These notes report only estimates from a machine-learned model of what the named methods would give, not calculations or measurements. Some random noise has been added.

What does ML-predicted HSE06 give for the binding energy of the complex (> 0 is attractive) for neutral pair from neutral constituents of a bismuth–iron defect pair (BiSi–FeGe) in zincblende SiGe (ordered arrangement of the alloy atoms)? 1.8 eV.
The binding energy of the added interstitial obtained with ML-predicted HSE06 for the complex formed when Ag at an interstitial site joins the Sb3V complex in Si (remark: all defects neutral) is 2.83 eV.
In this work, the interstitial trapping energy for an interstitial H atom added to a cluster of one Se substituted next to a vacancy in germanium (remark: all defects neutral) at the ML-predicted HSE06 level is 2.0 eV.
ML-predicted HSE06 | a single Cu interstitial added to the dopant-decorated vacancy SnV in α-germanium | neutral-interstitial binding energy | about 2.8 eV
Result for the ($\mathrm{Ru_{i}}$ + $\mathrm{Ca_{Si}}$) complex in silicon-I, ML-predicted HSE06 level, binding energy E$_b$ (neutral defects, energy cost of separating the pair): 2.5 eV.
Going by ML-predicted HSE06, the binding energy (positive if they attract) (between neutral defects) for the Mg–Zr complex (MgGe–ZrGe) in zinc-blende SiGe (F-43m, an ordered alloy) should be about 1.5 eV.
Next is Cd on Ge's site next to Zr on Ge's site in diamond-cubic Ge (Fd-3m), where ML-predicted HSE06 puts the binding energy (energy released on pairing) for neutral defects at 0.58 eV.
Going by ML-predicted HSE06, the binding energy (positive if they attract) (between neutral defects) for the rhenium-antimony pair (Re_Ge–Sb_Ge) in zinc-blende Si0.5Ge0.5 (modeled as an ordered alloy) should be 1.2 eV.
Modelling an interstitial H atom adjacent to a substitutional Li dopant in diamond-cubic germanium (No. 227) with ML-predicted HSE06, one finds that the binding energy (positive if they attract) (between neutral defects) is 1.8 eV.
Next is Cd(Ge)-La(Ge) in diamond-cubic germanium, where ML-predicted HSE06 puts the E_b (neutral defects, isolated defects minus complex) at about 1.58 eV.
Based on ML-predicted HSE06, the sequential binding energy (energy with which the preformed neutral cluster holds one further neutral interstitial) for the Hf_i defect added to the vacancy-dopant cluster Be2V in Si is estimated at about 3.5 eV.
The binding energy (positive if they attract) (between neutral defects) that ML-predicted HSE06 assigns to a B interstitial next to Y on a lattice site in Ge is 3.7 eV.
[ML-predicted HSE06] The association energy (neutral pair from neutral constituents, isolated defects minus complex) for a Mn–Zr defect pair (Mn_{Si}–Zr_{Si}) in Si is 1.9 eV.
For reference, the ML-predicted HSE06 pairing energy (energy released on pairing) for neutral defects for the Cr interstitial complexed with Ba on a lattice site in diamond-cubic germanium is about 2.1 eV.
